These calculated values have been blurred a little, so none is exact

wurtzite AlN (P63mc), nearest-neighbor pair of a Ge atom occupying an Al site and a Be_Al substitution by approximate HSE06 → binding energy (positive if they attract) (Fermi level at the conduction band's bottom) -0.28 eV
c-Si, oxygen interstitial beside nitrogen replacing a silicon atom by approximate HSE06 → binding energy, neutral complex from neutral partners 0.81 eV
α-quartz SiO2, N on O's site next to interstitial F by approximate HSE06 (remark: N_O–F_i can rearrange into a lower defect; F_i can rearrange into a lower defect) → binding energy associated with N_O(0) + F_i(0) → N_O–F_i(0) 3.04 eV
HfZrO4 (Pc), La_Zr-Ti_Hf pair, an ordered alloy by approximate HSE06 → binding energy of the -3 complex -0.03 eV
wurtzite ZnO, Cl in place of one O atom beside Al replacing a Zn atom by approximate HSE06 → energy released by the reaction Al_Zn(+1) + Cl_O(+1) → Al_Zn–Cl_O(+2) -1.22 eV
monoclinic HfO2, C_O substitutional defect and an extra H atom between lattice sites side by side by approximate HSE06 → complex binding energy with E_F at the conduction band's bottom 0.1 eV
α-Al2O3, La on Al's site next to Zn on Al's site by approximate HSE06 → binding energy for La_Al(0) + Zn_Al(0) → La_Al–Zn_Al(0) 0.72 eV
zinc-blende GaAs, nearest-neighbor pair of a Te_As substitution and Cu on the Ga site by approximate HSE06 → binding energy (positive if they attract) (Cu_Ga(-2) + Te_As(+1) → Cu_Ga–Te_As(-1)) 0.96 eV